Machine-learning estimates, not calculations

| crystal | theory | remark | work of separation [J m-2] |
|---|---|---|---|
| film of Pm-3m SrHg(100) on I4/mmm WSi2(110) | surrogate r2SCAN+rVV10 | - | 2.1 |
| zinc blende-type BN(110) with a Tl(0001) overlayer | surrogate r2SCAN+rVV10 | this method failed its lab check | 0.7 |
| film of P6_3/mmc Ti3SiC2(0001) on Pm-3n V3Sb(100) | surrogate r2SCAN+rVV10 | - | 4.1 |
| film of Fm-3m ZrC(100) on Cmcm Ca3VN3(001) | surrogate r2SCAN+rVV10 | this method failed a lab check: work of separation | 2.4 |